| crystal | symmetry | case | functional | result |
|---|---|---|---|---|
| (001)-oriented tetragonal PdTa surface | P4/nmm | - | ML-RPBE | RPBE-calculated adsorption energy E_ads for CO -0.79 eV |
| La4Ge | I4/m | (100) surface | ML-RPBE | H adsorption energy (RPBE) -0.72 eV |
| (0001)-oriented hexagonal CuNi2W surface | P63/mmc | - | ML-RPBE | N adsorption energy (RPBE) -0.21 eV |
| Ti4SiP3 | Pbcn | (010) surface | an ML model of the study of adsorption in HSE06 (starting from r2SCAN's structures) | NH3 adsorption energy (HSE06) -1.02 eV |
| (110)-oriented orthorhombic Co3GdCa14Na7 surface | Imm2 | - | an ML model of the study of adsorption in HSE06+D4 (starting from r2SCAN+rVV10's structures) | ΔE_H* (HSE06+D4) -0.75 eV |
| Sc2Cu2Pb | Cmmm | (010) surface | an ML model of the study of adsorption in HSE06 (starting from r2SCAN's structures) | F adsorption energy (HSE06) -2.28 eV |
| (21-34)-oriented rhombohedral Ni3As2Pd3S4O2 surface | R3 | - | ML-r2SCAN | ΔE_CO* (r2SCAN) -1.03 eV |
| (112)-oriented tetragonal SnMgPt5 surface | P4/mmm | - | ML-r2SCAN | ΔE_OOH* (r2SCAN) 3.27 eV |
| Y4AgGa3 | Imm2 | (001) surface | ML-RPBE | S adsorption energy (RPBE) -2.71 eV |
| LaAuSn | P63mc | (10-11) surface | an ML model of the study of adsorption in HSE06+D4 (starting from r2SCAN's structures) | ΔE_H* (HSE06+D4) -0.69 eV |
| (100)-oriented cubic Pt7Ni surface | Fm-3m | - | ML-RPBE | H adsorption energy (RPBE) -0.43 eV |
| (110)-oriented tetragonal Pt4Ga5In3YCa2 surface | P4/mmm | - | ML-r2SCAN | ΔE_H2O* (r2SCAN) -0.83 eV |
| (100)-oriented orthorhombic Ag14FeMn surface | Amm2 | - | an ML model of the study of adsorption in HSE06 (starting from r2SCAN's structures) | OH adsorption energy (HSE06) -0.07 eV |
| (001)-oriented tetragonal Nb4SrO6 surface | P4/mmm | - | ML-RPBE | N adsorption energy (RPBE) 0.58 eV |
| TaO(PO4) | Imm2 | (101) surface | an ML model of the study of adsorption in HSE06 (starting from r2SCAN's structures) | H adsorption energy (HSE06) -0.19 eV |
| (0001)-oriented hexagonal Co5Mg3Y4 surface | P63/mmc | - | ML-RPBE | RPBE-calculated adsorption energy E_ads for CO -1.84 eV |
| (111)-oriented cubic Fe2Al surface | Fd-3m | - | ML-r2SCAN | Ead of O using r²SCAN -1.45 eV |
| (001)-oriented orthorhombic Al4GaAg8 surface | Amm2 | - | ML-BEEF-vdW, on RPBE's structures | E_ads of CO (BEEF-vdW) -0.21 eV |
| (100)-oriented pyrite-type copper disulphide surface | - | - | an ML model of the study of adsorption in HSE06+D4 (starting from r2SCAN+rVV10's structures) | adsorption energy E_ads of CO calculated using HSE06 with the D4 dispersion correction -0.50 eV |
| (010)-oriented monoclinic SnAg2BeNaSbSe6 surface | P21/c | - | ML-r2SCAN | Ead of F using r²SCAN -0.11 eV |
| (011)-oriented orthorhombic Bi8Zn7Ru9 surface | Aea2 | - | ML-RPBE | S adsorption energy (RPBE) -1.23 eV |
| YVO3 | Pnma | (121) surface | ML-RPBE | S adsorption energy (RPBE) -1.11 eV |
| (001)-oriented monoclinic Mg4VSi3S surface | C2/m | - | ML-RPBE | O adsorption energy (RPBE) -0.98 eV |
| Sr3VNiRuO10 | C2/c | (110) surface | an ML model of the study of adsorption in HSE06 (starting from r2SCAN+rVV10's structures) | O adsorption energy (HSE06) 2.67 eV |
| Mg6Ti2N | Amm2 | (100) surface | an ML model of the study of adsorption in HSE06+D4 (starting from r2SCAN's structures) | ΔE_H* (HSE06+D4) -0.57 eV |
| (10-2)-oriented monoclinic Zn7Si7Ag16Se28S3 surface | P21/c | - | ML-r2SCAN | Ead of S using r²SCAN 0.34 eV |
| (100)-oriented cubic BeAl surface | Pm-3m | - | ML-RPBE | RPBE-calculated adsorption energy E_ads for OH -1.17 eV |
| Pd7Sn3 | C2/m | (010) surface | ML-r2SCAN | Ead of O using r²SCAN 1.32 eV |
| (001)-oriented orthorhombic Ti4SmN6 surface | Cmcm | - | ML-r2SCAN | Ead of Cl using r²SCAN -2.47 eV |
| (010)-oriented orthorhombic IrCo3Zr2 surface | Cmmm | - | ML-RPBE | RPBE-calculated adsorption energy E_ads for OH -1.34 eV |
| (0001)-oriented rhombohedral Gd3EuS4 surface | R-3m | - | ML-RPBE | RPBE-calculated adsorption energy E_ads for OOH 1.70 eV |
| (221)-oriented cubic Th3CaP4 surface | Pm-3m | - | ML-RPBE | RPBE-calculated adsorption energy E_ads for CO -0.80 eV |